Learned estimates of DFT results (not first-principles results):

- tetragonal BaAuSn₂ [P4₂/m, no. 84]: ML-r²SCAN resistivity times mean free path along best axis 22 ×10⁻¹⁶ Ω m²
- rhombohedral Li₂NiVF₆ [R3, no. 146]: ML-r2SCAN+U hole density of states mass 30 m_e